Surrogate-model predictions

estimated HSE06 gives the nearest-neighbour configuration of substitutional B on the Hf site and the Y-on-Hf substitution in baddeleyite-type HfO2 an energy released by the reaction B_Hf(+1) + Y_Hf(-1) → B_Hf–Y_Hf(0) of 1.45 eV.
ML-estimated HSE06 gives a Sc_C substitution paired with interstitial Cu in 4H-SiC (P63mc) (remark: shallow levels aren't counted) a transition level above valence band (+1/0) of 1.27 eV.
ML-predicted r2SCAN gives Zn(i), q = 0 in GaN (P63mc) (wurtzite) a migration barrier of 0.72 eV.